{"formula": "non-crystalline (SnO₂)₀.₇₄(MgO)₀.₂₆", "xc": "ML-r2SCAN+rVV10", "remark": "a learned potential made the glass", "modulus of elasticity in tension [GPa]": 130}